Surrogate-model predictions

- Si-I, interstitial Mn next to a N_i interstitial: ML-HSE06 association energy for Mn_i(+1) + N_i(0) → Mn_i–N_i(+1) 2.12 eV
- diamond (C), beryllium on the carbon site next to a nitrogen atom at an interstitial site: ML-estimated HSE06 fixed-charge binding energy (q = 0) 4.56 eV
- alpha-quartz SiO2 (space group P3221), complex of substitutional Fe on the Si site and As on the Si sublattice at nearest-neighbour separation: ML-HSE06 binding energy (positive if they attract) (As_Si(-1) + Fe_Si(-1) → As_Si–Fe_Si(-2)) -0.56 eV
- β-Ga2O3, nearest-neighbor pair of substitutional lithium on the gallium sublattice and substitutional boron on the gallium sublattice: surrogate HSE06 binding energy (Fermi level at mid-gap) 0.26 eV
- wurtzite GaN (space group P63mc), Ca_Ga-C_i pair: estimated HSE06 energy lowering upon pairing, Ca_Ga(-1) + C_i(+2) → Ca_Ga–C_i(+1) 1.62 eV
- HfSiO4 (space group I41/amd), one N atom in an interstitial position and the Mn-on-Si substitution side by side: estimated HSE06 binding energy of the pair in charge state +1 1.14 eV
- o-HfO2 (space group Pca21), Sn occupying one Hf site and the Mg_Hf substitutional defect on neighbouring sites: estimated HSE06 binding energy for Mg_Hf(-2) + Sn_Hf(0) → Mg_Hf–Sn_Hf(-2) 0.12 eV
- zinc-blende GaAs, complex of substitutional Mo on the Ga sublattice and Sc substituting for Ga: ML-HSE06 binding energy (positive if they attract) (Mo_Ga(+1) + Sc_Ga(0) → Mo_Ga–Sc_Ga(+1)) 0.09 eV
- θ-Al2O3, F occupying one O site and Na substituting for Al side by side: ML-HSE06 binding energy (positive if they attract) (between neutral defects) 6.66 eV
- ZrSiO4 (space group I41/amd), Ti occupying one Si site and one Ag atom in place of a host Si atom side by side: estimated HSE06 binding energy (positive if they attract) (between neutral defects) 0.25 eV
- bixbyite Y2O3, interstitial C directly beside Zr substituting for Y: ML-HSE06 pair binding energy at total charge 0 0.79 eV
- zinc-blende ZnSe, Mg_Zn-V_Se complex: estimated HSE06 binding energy (positive if they attract) (Fermi level at the valence band's top) 0.09 eV